{"formula": "Cu solute in Rh at 600 K", "xc": "ML-r²SCAN", "Gibbs energy of GB segregation [eV]": -0.24}
{"formula": "La solute in Ag at 550 K", "xc": "ML-r²SCAN", "Gibbs energy of GB segregation [eV]": -0.94}